ML estimates for materials that may not exist (not calculations)

ML-r2SCAN run on Ta5Os6 in Cmmm finished: interband ε2 (5 eV) = 16.9
ML-r²SCAN+rVV10 run on gallium bismuth telluride Ga2BiTe in R-3m finished: interband ε2 (5 eV) = 5.38
ML-r2SCAN run on titanium iridium gallium carbide Ti4IrGaC2 in P-6m2 finished: interband ε2 (5 eV) = 12.4
ML-r²SCAN+rVV10 run on yttrium niobium iridium nitride Y6Nb5Ir3N7 in P-4m2 finished: interband ε2 (5 eV) = 7.84
ML-r2SCAN run on Hf-Nb-Ga compound Hf3NbGa2 in P4/mmm finished: interband ε2 (5 eV) = 10.2
ML-r2SCAN run on Fe-Cu-Pd-Pt compound Fe7CuPd6Pt4 in P3m1 finished: interband ε2 (5 eV) = 6.11
ML-r2SCAN run on yttrium platinum silicide Y4Pt3Si in Pm finished: interband ε2 (5 eV) = 8.03
ML-r2SCAN run on potassium calcium iron phosphide KCaFe4P4 in P4/mmm finished: interband ε2 (5 eV) = 7.26
ML-r2SCAN run on Sc2ZrNi4Ge2Sn2 in Immm finished: interband ε2 (5 eV) = 9.9
ML-r2SCAN run on La-Pd-Zn compound La2Pd2Zn3 in C2/m finished: interband ε2 (5 eV) = 6.82
ML-r2SCAN run on TaSn2Fe in Cm finished: interband ε2 (5 eV) = 12.3
ML-r²SCAN+rVV10 run on barium rhodium copper nitride Ba2RhCuN in P4/mmm finished: interband ε2 (5 eV) = 3.77
ML-r²SCAN+rVV10 run on BNiSb2 in Cmcm finished: interband ε2 (5 eV) = 9.3
ML-r2SCAN run on SrPdGa3 in I4mm finished: interband ε2 (5 eV) = 5.71
ML-r2SCAN run on B3CrSi6Sr2Y4 in P3m1 finished: interband ε2 (5 eV) = 8.46
ML-r2SCAN run on Ca-Sc-Rh-Pt compound CaScRhPt in Amm2 finished: interband ε2 (5 eV) = 7.36
ML-r2SCAN run on La-Al-Pd-Au compound La2AlPd4Au7 in I4/mmm finished: interband ε2 (5 eV) = 6.60
ML-r2SCAN run on yttrium silver silicide YAgSi in P6_3mc finished: interband ε2 (5 eV) = 8.18
ML-r2SCAN run on Ca3Nb2B6 in Cmmm finished: interband ε2 (5 eV) = 6.00
ML-r2SCAN run on Zr2Cr12Bi7 in P-6 finished: interband ε2 (5 eV) = 10.3
ML-r2SCAN run on Ga-Ta-W compound GaTaW3 in Cm finished: interband ε2 (5 eV) = 17.4
ML-r2SCAN run on Ca-Cd-Ru compound CaCd2Ru in P4/mmm finished: interband ε2 (5 eV) = 5.16
ML-r2SCAN run on RhGa12Al7 in R-3 finished: interband ε2 (5 eV) = 3.72
ML-r2SCAN run on Pd-Cu compound Pd6Cu7 in P6_3/mmc finished: interband ε2 (5 eV) = 5.50
ML-r2SCAN run on molybdenum manganese arsenide MoMnAs2 in Pmn2_1 finished: interband ε2 (5 eV) = 12.2
ML-r2SCAN run on Fe6Pt20Rh3SnY in Fm-3m finished: interband ε2 (5 eV) = 6.62
ML-r²SCAN+rVV10 run on NdIrSb in P213 finished: interband ε2 (5 eV) = 9.0
ML-r2SCAN run on Pd9GaAs2 in P4/mmm finished: interband ε2 (5 eV) = 6.33
ML-r2SCAN run on Ni-Ga-Sn compound NiGa11Sn in P2_13 finished: interband ε2 (5 eV) = 3.10
ML-r2SCAN run on Mg-Ga-Cu-Ni compound Mg2Ga2Cu3Ni6 in P2_1/m finished: interband ε2 (5 eV) = 7.22
ML-r2SCAN run on Ca5In4Sn in P4/mmm finished: interband ε2 (5 eV) = 4.77
ML-r2SCAN run on Ti-Cu-Ga compound Ti5Cu8Ga3 in P2_1/m finished: interband ε2 (5 eV) = 10.6